ML-r2SCAN+rVV10 gives CsAgMoSe4 (P4/n) a predicted electronic band gap of 1.05 eV.

ML-r2SCAN predicts that the (112) surface of Ba3TiO5 (I4/mcm) (from the bulk band edges) has an IP of 2.40 eV.

ML-r2SCAN+rVV10 gives Rb2MoO2Br4 (P2_1/c) a hole mass of 2.87 mₑ.

ML-r2SCAN gives the (10-13) surface of ErPdPb (P6_3mc) a surface energy of 1.10 J/m2.

ML-r2SCAN predicts that the neutral S vacancy in Co3GaCeS2 (R-3m) (S-rich) has an energy of formation of 3.52 eV.

ML-r2SCAN gives RuNi on amorphous ZrO2 (remark: a learned potential made the glass) an ideal work of separation with unrelaxed surfaces of 2.01 J/m2.

ML-r2SCAN gives amorphous Ge67Hf27Ba6 oxide (remark: a learned potential made the glass) a zero-frequency dielectric constant of 9.7.

ML-r2SCAN with HSE06 band edges predicts that O vacancy in LuTaO4 (C2/c) (remark: further charges may be stable) has an E(0/1+) - E_VBM of 3.85 eV.

ML-r2SCAN+rVV10 gives Nb36S28P18Te18 glass (remark: a learned potential made the glass) a modulus of elasticity of 60 GPa.

ML-r2SCAN predicts that In3ScO6 (Cm) has a predicted electronic band gap of 2.13 eV.

ML-HSE06 gives Ag on Ba's site in BaAgSF (P4/nmm) (remark: further charges may be stable) an E(1-/0) - E_VBM of 0.07 eV.

ML-r2SCAN with HSE06 band edges gives Ba on a β-Ga2O3(100) substrate (remark: this method failed a lab check) an n-type Schottky barrier of -0.04 eV.

ML-HSE06 gives Na2SrCeAg4Cl16 (P2/m) a predicted electronic band gap of 0.17 eV.

ML-r2SCAN+rVV10 predicts that Fm-3m BaO(100) on Pbam Ca2SnO4(101) (remark: this method failed a lab check) has a W_sep of 0.96 J/m2.

ML-r2SCAN+rVV10 predicts that SnO2-ZnO-MgO glass (33 mol% ZnO and 26 mol% MgO, balance SnO2) (remark: a learned potential made the glass) has a modulus of elasticity of 121 GPa.

ML-r2SCAN+rVV10 gives amorphous As8B12Se80 (remark: a learned potential made the glass) a ΔE_f of -0.07 eV/atom.